Approximate values: calculated results with some random noise added.

For a system consisting of a W₃Re gate on a-HfSiO₄ (remark: a learned potential made the glass), the approximate r2SCAN W_sep (unrelaxed) is about 2.2 J m-2.
System: a La₃Al gate on a-SiO₂ (remark: a learned potential made the glass); functional: approximate r2SCAN; W_sep (unrelaxed): 2.95 J m-2.
At the approximate r2SCAN level, the W_sep (unrelaxed) for an Os gate on a-Al₂O₃ (remark: a learned potential made the glass) is 1.38 J m-2.
The approximate r²SCAN+rVV10 number for the Wad (unrelaxed) of 1L-antimonene/TiC(100) is 0.69 J m-2.
Based on approximate r2SCAN, the W_sep (unrelaxed) for a crystalline PtRu gate on a-ZrO₂, with 7 O/nm² at the interface (remark: a learned potential made the glass) is estimated at 2.37 J m-2.
Approximate r²SCAN+rVV10 Wad (unrelaxed) for 1L-ZrSe₂/Ir(100) (remark: the sheet didn't stay whole): about 2.33 J m-2.
Density functional theory with approximate r²SCAN+rVV10 puts the Wad (unrelaxed) for monolayer BiOBr on NbSe2 at 0.15 J m-2.
Method: approximate r²SCAN+rVV10; property: Wad (unrelaxed); structure: 1L-HfSe₂/Bi(0001); value: about 0.40 J m-2.
System: a largely disordered AlZr gate on a-Al₂O₃, with 7 O/nm² at the interface (remark: a learned potential made the glass); functional: approximate r2SCAN; W_sep (unrelaxed): 1.9 J m-2.
For a system consisting of HfSr on amorphous Al2O3 (remark: a learned potential made the glass), the approximate r2SCAN W_sep (unrelaxed) is about 2.4 J m-2.
When 1L-h-BN/Re(10-10) is treated with approximate r²SCAN+rVV10, the Wad (unrelaxed) is 0.40 J m-2.
Result for a crystalline HfWC₂ gate on a-Al₂O₃ (remark: a learned potential made the glass), approximate r2SCAN level, W_sep (unrelaxed): about 1.85 J m-2.
Entry for 1L-BiOBr/Co(10-10): approximate r²SCAN+rVV10 Wad (unrelaxed) = 1.07 J m-2.
Based on approximate r²SCAN+rVV10, the Wad (unrelaxed) for monolayer h-BN on Mo(111) is estimated at 0.10 J m-2.
The approximate r²SCAN+rVV10 result for the Wad (unrelaxed) of 1L-ZrSe₂/Os(10-10) is 1.48 J m-2.
The approximate r²SCAN+rVV10 number for the Wad (unrelaxed) of 1L-ZrNCl/Co(0001) is about 0.42 J m-2.
